Predictions of a model fitted to DFT for real and hypothetical materials:

orthorhombic Ca$_{2}$Ga$_{2}$O$_{5}$ (space group #61), missing Ga atom / ML-r2SCAN with HSE06 band edges (remark: further charges may be stable) / transition level above valence band (+1/0) 1.4 eV